* ZnTe(110)/BiOCl(001): ML-r²SCAN+rVV10 with HSE06 band edges valence offset (film less substrate) 2.89 eV
* Zr₅Al₃C(0001)/Sb₂Te₃(0001) stack: ML-r²SCAN+rVV10 with HSE06 band edges (remark: this method failed a lab check) electron barrier -0.06 eV
* Sb₀.₄₄Te₀.₁₄S₀.₄₂ glass: ML-r²SCAN+rVV10 (remark: a learned potential made the glass) formation energy -0.13 eV/atom
* Co₃Mn₄O₁₄ (cobalt manganese oxide) (space group R3, #146): ML-r²SCAN+U bulk modulus 92 GPa